ML-r²SCAN gives LaOs2P2 (space group P4/nmm) a shear modulus of elasticity of 91 GPa. ML-r2SCAN+rVV10 gives the (10-13) TlSnP surface (space group No. 186) a specific surface energy of 0.52 J m-2. ML-r2SCAN+rVV10, quasi-harmonic to first order gives Sc2ZrAgO (space group No. 123) a r2SCAN-calculated average linear thermal expansivity at T = 300 K of 9.1 ×10⁻⁶ K⁻¹. ML-r2SCAN+rVV10 predicts that a-Se-As-Sn (8 at.% As and 6 at.% Sn, balance Se) (remark: a learned potential made the glass) has an E-modulus of 13.1 GPa. ML-r2SCAN+rVV10 gives monolayer MoSSe (S side down) on TiN(100) an unrelaxed W_sep of 0.82 J m-2. ML-HSE gives KZn2F6 (space group Fd-3m) an estimated electronic band gap of 0.00 eV. ML-r2SCANh predicts that KC3H3O4N2·H2O (space group No. 58) (remark: without LO-TO splitting) has a highest phonon wavenumber at q = 0 (without LO–TO splitting) of 3532 cm⁻¹. an ML model of the study of a defect (r2SCAN, against HSE06's band edges) predicts that Ga on Si's site in Zn2Si2SbAs3 (space group C2) (remark: further charges may be stable) has a defect formation enthalpy at mid-gap EF under the growth conditions most favourable to the defect of -0.16 eV.